Machine-learning estimates, not calculations

Within ML-predicted r2SCAN, migration of interstitial Fe in SiC (space group P63mc) (4H, charge +1) is found to have a kinetic barrier to long-range diffusion of 2.4 eV.

The Ca_Hf-Cd_Hf complex in monoclinic HfO2 (space group P21/c) was studied in estimated HSE06 (remark: shallow levels aren't counted), where its 0/-1 level relative to the VBM equals 0.93 eV.

Within ML-estimated HSE06, S on N's site next to Ta on Ga's site in wurtzite GaN (space group P63mc) is found to have a binding energy (attraction positive) for S_N(+1) + Ta_Ga(+2) → S_N–Ta_Ga(+3) of -1.27 eV.